Estimated by a model fitted to DFT

| Formula | Symmetry | System | Functional | Remark | Result |
|---|---|---|---|---|---|
| sapphire (Al2O3) | - | Cd atom occupying an Al site paired with substitutional N on the O sublattice | ML-predicted HSE06 | shallow levels aren't counted | +3/+2 thermodynamic level (from VBM) 0.78 eV |
| SiC | - | substitutional S on the C sublattice diffusing with a C vacancy in charge state +2, 3C | estimated r2SCAN | - | rate-limiting migration barrier 5.05 eV |
| monoclinic HfO2 | P21/c | Se_O-Ti_Hf complex | ML-estimated HSE06 | shallow levels aren't counted | ε(+2/0) referenced to the valence band edge 1.88 eV |
| hexagonal GaN | - | nearest-neighbor pair of interstitial beryllium and a fluorine atom occupying a nitrogen site | ML-HSE06 | - | binding energy associated with F_N(0) + Be_i(+2) + 2 e⁻ → F_N–Be_i(0) 1.22 eV |
| monoclinic ZrO2 | - | nearest-neighbor pair of In replacing a Zr atom and C replacing an O atom | ML-estimated HSE06 | - | stabilization energy of the pair in C_O(-2) + In_Zr(-1) → C_O–In_Zr(-3) -0.18 eV |
| diamond | - | Al on C's site next to interstitial Cu | ML-HSE06 | - | binding energy (positive if they attract) (between neutral defects) 4.29 eV |
| c-Si | - | As_Si-Co_Si complex | surrogate HSE06 | - | pair binding energy at total charge +1 0.34 eV |
| anatase TiO2 | - | V_Ti vacancy beside substitutional As on the Ti sublattice | surrogate HSE06 | - | binding energy (positive if they attract) (between neutral defects) 2.01 eV |
| bulk 2H-MoS2 | - | F_i defect next to N at an interstitial site | ML-predicted HSE06 | - | defect-pair binding energy for F_i(-1) + N_i(-1) → F_i–N_i(-2) 0.03 eV |
| wurtzite AlN | P63mc | arsenic substituting for nitrogen next to hafnium on the aluminum site | ML-estimated HSE06 | - | binding energy (positive if they attract) (As_N(+3) + Hf_Al(+1) → As_N–Hf_Al(+4)) -1.02 eV |